Rough figures, taken from calculations and perturbed at random

approximate HSE06 hybrid DFT predicts that Ba on Hf's site next to Ti on Hf's site in monoclinic HfO2 (P21/c) (remark: the host may rearrange around Ba_Hf–Ti_Hf(0); the host may rearrange around Ba_Hf(+1); a lower state of Ba_Hf(+1) may be missing) has a binding energy (positive if they attract) (Fermi level at the host's own trapped hole's level) of 0.06 eV.